Crystal	Functional	Remark	Conduction-band edge of the second layer above that of the first layer [eV]
K₀.₅Na₀.₅Ta₀.₇₅Nb₀.₂₅O₃/LaGaO₃ heterojunction, strained to La₀.₅Bi₀.₅Al₀.₇₅Sc₀.₂₅O₃ (001)	an ML model of a dielectric-dependent hybrid with spin–orbit coupling	this method failed a lab check	2.18
Ba₀.₅Sr₀.₅ZrO₃/PbSn₀.₇₅Ti₀.₂₅O₃ heterojunction, strained to Ba₀.₅Sr₀.₅HfO₃ (001)	an ML model of a dielectric-dependent hybrid with spin–orbit coupling	this method failed a lab check	-1.27
AgNbO₃/K₀.₅Na₀.₅Ta₀.₇₅Nb₀.₂₅O₃ heterojunction, strained to BaSnO₃ (001)	an ML model of a dielectric-dependent hybrid with spin–orbit coupling	this method failed a lab check	0.49
LaInO₃/SrZr₀.₇₅Ti₀.₂₅O₃ heterojunction, strained to BaSn₀.₂₅Ge₀.₇₅O₃ (001)	an ML model of a dielectric-dependent hybrid with spin–orbit coupling	this method failed a lab check	-0.63
β-Al₁.₂₅In₀.₅Ga₀.₂₅O₃/β-Al₀.₅In₀.₂₅Ga₁.₂₅O₃ heterojunction, strained to β-AlGaO₃ (001)	an ML model of a dielectric-dependent hybrid with spin–orbit coupling	this method failed a lab check	-0.20
YGaO₃/PbSnO₃ heterojunction, strained to Ba₀.₅Sr₀.₅TiO₃ (001)	an ML model of a dielectric-dependent hybrid with spin–orbit coupling	this method failed a lab check	-1.91
β-In₀.₂₅Ga₁.₇₅O₃/β-AlGaO₃ heterojunction, strained to β-Al₁.₅In₀.₂₅Ga₀.₂₅O₃ (010)	an ML model of a dielectric-dependent hybrid with spin–orbit coupling	this method failed a lab check	1.43
SrSnO₃/LaAl₀.₂₅Sc₀.₇₅O₃ heterojunction, strained to SrHfO₃ (001)	an ML model of a dielectric-dependent hybrid with spin–orbit coupling	this method failed a lab check	2.69
AgTaO₃/BiInO₃ heterojunction, strained to KTa₀.₇₅Nb₀.₂₅O₃ (001)	an ML model of a dielectric-dependent hybrid with spin–orbit coupling	this method failed a lab check	0.55
β-Al₀.₇₅In₀.₅Ga₀.₇₅O₃/β-Al₁.₅In₀.₂₅Ga₀.₂₅O₃ heterojunction, strained to β-Al₁.₅Ga₀.₅O₃ (2̄01)	an ML model of a dielectric-dependent hybrid with spin–orbit coupling	this method failed a lab check	0.94
KTaO₃/SrHf₀.₅Sn₀.₅O₃ heterojunction, strained to AgNbO₃ (001)	an ML model of a dielectric-dependent hybrid with spin–orbit coupling	this method failed a lab check	2.84
β-Al0.75Ga1.25O3/β-Al0.5In0.25Ga1.25O3 on β-Al1.25In0.5Ga0.25O3(001)	an ML model of a dielectric-dependent hybrid with spin–orbit coupling	this method failed a lab check	-0.42